Properties predicted by machine learning for real and hypothetical materials:

With ML-r2SCAN+rVV10 with HSE06 band edges, we obtain for a Ru4Si3(010) contact to tetragonal PbTiO3(100) (remark: this method failed a lab check) an electron barrier of 0.63 eV.

With ML-r2SCAN+rVV10 with HSE06 band edges, we obtain for a VN(100) contact to Li3N(10-10) (remark: this method failed a lab check) an electron barrier of 0.41 eV.